According to ML-DFT (r2SCAN), the (112) surface of Er2Mo3Si4 [P2_1/c] has a work function of 3.76 eV.

According to ML-r²SCAN+rVV10, La5SbTe4 [R-3m] has a bulk modulus of 60 GPa.

According to ML-DFT (r2SCAN), Sc2CuB6 [Pbam] has a formation energy of -0.63 eV per atom.

At the ML-DFT (r2SCAN) level, the (10-1) surface of Sn3Pt3PbI2O15 [P2/c] (from the bulk band edges) shows an ionization potential of 5.68 eV.

According to ML-r²SCAN+rVV10, the (01-12) surface of CaMn2Bi2 [P-3m1] has a surface energy of 0.67 J/m².

At the ML-r²SCAN+rVV10 with HSE06 band edges level, a bromine-on-selenium substitution (Br_{Se}) in ordered Cd0.2Zn0.8Te0.8Se0.2 [Imm2] (optimal growth conditions for forming the defect) (remark: further charges may be stable) shows a formation energy with Fermi level in mid gap of 0.53 eV.

According to ML-r²SCAN+rVV10, K3AcBr6 [P21/c] (remark: without LO-TO splitting) has a highest zone-center phonon frequency of 168 cm⁻¹.

At the ML-hybrid DFT (HSE06) level, a lanthanum-on-tellurium substitution (La_{Te}) in FeTe2 [Pnnm] (remark: further charges may be stable) shows a transition level above valence band (+1/0) of 0.26 eV.

According to ML-r²SCAN+rVV10, CaC2O4N4H6 [P21/c] has a shear modulus of 16.7 GPa.

According to ML-DFT (r2SCAN), the (11-20) surface of Ca3Ni26 [P-3m1] has a work function of 3.91 eV.

At the ML-r²SCAN+U and HSE06 level, CoFeI4O12 [P-1] shows an electronic permittivity of 3.98.

At the ML-DFT (r2SCAN) level, Na6Ca4MgCdNiS22 [C2] shows a shear modulus of 16.9 GPa.